{"compound": "rhombohedral K3AgSe2", "space_group": "R-3c, #167", "method": "ML-r2SCAN+rVV10", "vibrational free energy (100 K) [meV/atom]": 11.2}
{"compound": "orthorhombic WO(PO4)", "space_group": "P212121, #19", "method": "ML-r2SCAN+U", "vibrational free energy (100 K) [meV/atom]": 88.4}
{"compound": "RuS2", "space_group": "Pa-3", "method": "ML-DFT (r2SCAN)", "vibrational free energy (100 K) [meV/atom]": 56.2}
{"compound": "Ag2HgSnSe3S", "space_group": "Cm", "method": "ML-r2SCAN+rVV10", "vibrational free energy (100 K) [meV/atom]": 11.6}
{"compound": "tetragonal thorium oxytelluride (ThOTe)", "space_group": "P4/nmm, #129", "method": "ML-DFT (r2SCAN)", "vibrational free energy (100 K) [meV/atom]": 30.1}
{"compound": "BaMn2Sb2", "space_group": "P-3m1", "method": "ML-r2SCAN+rVV10", "vibrational free energy (100 K) [meV/atom]": 15.4}
{"compound": "Mg3B2N4", "space_group": "Immm", "method": "ML-DFT (r2SCAN)", "vibrational free energy (100 K) [meV/atom]": 98.9}
{"compound": "monoclinic Rb2Sb4S11", "space_group": "C2/m, #12", "method": "ML-DFT (r2SCAN)", "vibrational free energy (100 K) [meV/atom]": 26.6}